Learned estimates of DFT results for materials that may not exist.

Task: estimate the ML-r²SCAN result for InSrGe2 (Pnma).
Answer: intensity reflection coefficient at 633 nm 52 %